# Predictions of a model fitted to DFT for real and hypothetical materials

Crystal; Method; Interface energy E_int [J m⁻²]
NbIr–Ga2AsSb(001) interface; ML-DFT-r2SCAN; 0.91
HfAl3–AlP(110) interface; ML-DFT-r2SCAN; 1.24
Ta–AlAs(110) interface; ML-DFT-r2SCAN; 0.80
CoIn3–ZnO(10-10) interface; ML-DFT-r2SCAN; 0.70
ScGa2 on 6H-SiC(000-1); ML-DFT-r2SCAN; 1.50
Ta–β-Ga2O3(001) interface; ML-DFT-r2SCAN; -1.33
TaSi2–InAlAs2(110) interface; ML-DFT-r2SCAN; 1.63
TiSi2–CdS(0001) interface; ML-DFT-r2SCAN; 0.18
YGe–InP(001) interface; ML-DFT-r2SCAN; -0.49
Ta2AlC–SiGe(110) interface; ML-DFT-r2SCAN; 0.65
ZrSi2–CdSe(000-1) interface; ML-DFT-r2SCAN; -0.62
ScNiSi–AlP(001) interface; ML-DFT-r2SCAN; 0.53
CuAl2–AlGaN2(0001) interface; ML-DFT-r2SCAN; -0.13
Rh2Sn on GaN(10-10); ML-DFT-r2SCAN; 1.57
ScGa3–InGaP2(110) interface; ML-DFT-r2SCAN; 0.35
W5Si3–β-Ga2O3(100) interface; ML-DFT-r2SCAN; 1.36